# Predictions of a model fitted to DFT for known or invented materials

[ML-r²SCAN with HSE06 band edges] GeIn₂Te (I4̄2d, #122), indium vacancy, in the growth that favours it most (remark: further charges may be stable): formation energy with Fermi level at valence band top (charge +2) = 2.4 eV
[ML-r²SCAN with HSE06 band edges] Hg₄BeS₅ (mercury beryllium sulfide) (I4̄, #82), sulfur self-interstitial, in the growth that favours it most (remark: further charges may be stable): formation energy with Fermi level at valence band top (charge +2) = 0.2 eV
[ML-r²SCAN with HSE06 band edges] Ag₂AlGaSe₄ (silver aluminum gallium selenide) (I4̄, #82), aluminum-on-silver antisite, in the growth that favours it most (remark: further charges may be stable): formation energy with Fermi level at valence band top (charge +2) = -0.7 eV
[ML-r²SCAN+rVV10 with HSE06 band edges] Be₃MgTe₄ (beryllium magnesium telluride) (P4̄3m, #215), tellurium vacancy, in the growth that favours it most (remark: further charges may be stable): formation energy with Fermi level at valence band top (charge +2) = 0.7 eV
[ML-r²SCAN with HSE06 band edges] AlN (aluminum nitride) (P6₃mc, #186), nitrogen self-interstitial, in the growth that favours it most (remark: further charges may be stable): formation energy with Fermi level at valence band top (charge +2) = 3.1 eV
[ML-r²SCAN+rVV10 with HSE06 band edges] Cd₃S₂Se (Fdd2, #43), nitrogen dopant on a sulfur site, in the growth that favours it most (remark: further charges may be stable): formation energy with Fermi level at valence band top (charge +2) = 3.2 eV
[ML-r²SCAN with HSE06 band edges] BaZrO₃ (barium zirconate) (Pm3̄m, #221), nitrogen dopant on an oxygen site, in the growth that favours it most (remark: further charges may be stable): formation energy with Fermi level at valence band top (charge +2) = -1.1 eV
[ML-r²SCAN+rVV10 with HSE06 band edges] Cs₂Ge₂S₅ (C2/c, #15), sulfur vacancy, in the growth that favours it most (remark: further charges may be stable): formation energy with Fermi level at valence band top (charge +2) = -0.7 eV